Machine-learning estimates, not calculations

{"compound": "P-3m1 HfTe2(0001) on Pnma ZrPtGe(001)", "method": "surrogate r2SCAN+rVV10", "W_sep [J/m²]": 1.1}
{"compound": "cubic Ca(110) grown on orthorhombic PtGe2(010)", "method": "surrogate r2SCAN+rVV10", "W_sep [J/m²]": 2.59}